These calculated values have been blurred a little, so none is exact.

For the CBM of the film relative to the substrate of a rhombohedral NaYS<sub>2</sub> (0001)/rhombohedral GeTe (11-20) heterostructure, approximate r²SCAN+rVV10 with HSE06 band edges yields 2.77 eV.
With approximate r²SCAN+rVV10 with HSE06 band edges, the CBM of the film relative to the substrate for a trigonal SiO<sub>2</sub> (10-10)/rhombohedral ZnPtF<sub>6</sub> (01-12) heterostructure is about 3.24 eV.
Checked the approximate r²SCAN+rVV10 with HSE06 band edges CBM of the film relative to the substrate for a rhombohedral MgTiO<sub>3</sub> (01-12)/orthorhombic Si<sub>2</sub>N<sub>2</sub>O (110) heterostructure and got about -2.52 eV.
Applied to P41212 TeO2(110) on C2/c Nb2O5(111), approximate r²SCAN+rVV10 with HSE06 band edges gives the CBM of the film relative to the substrate as about 0.6 eV.
Turning to P63/mmc MgMoN2(0001) on I41/amd TbPO4(110) (remark: 4f levels left out), the approximate r²SCAN+rVV10 with HSE06 band edges CBM of the film relative to the substrate amounts to about 0.7 eV.
For a monoclinic As<sub>2</sub>Te<sub>3</sub> (100)/orthorhombic GeF<sub>2</sub> (100) heterostructure, approximate r²SCAN+rVV10 with HSE06 band edges gives the CBM of the film relative to the substrate as -2.44 eV.
Based on approximate r²SCAN+rVV10 with HSE06 band edges, the CBM of the film relative to the substrate for I-42d CuInSe2(101) on P63/mmc WSe2(0001) is estimated at -1.11 eV.
In this work, the CBM of the film relative to the substrate for Fm-3m SrTe(100) on R-3m YOF(0001) at the approximate r²SCAN+rVV10 with HSE06 band edges level is -1.2 eV.
Note that the approximate r²SCAN+rVV10 with HSE06 band edges CBM of the film relative to the substrate for a monoclinic GaTe (20-1)/rhombohedral Sr<sub>2</sub>NI (10-14) heterostructure is -1.66 eV.
Note that the approximate r²SCAN+rVV10 with HSE06 band edges CBM of the film relative to the substrate for a monoclinic Zn<sub>2</sub>V<sub>2</sub>O<sub>7</sub> (021)/cubic CuCl (110) heterostructure is -0.74 eV.
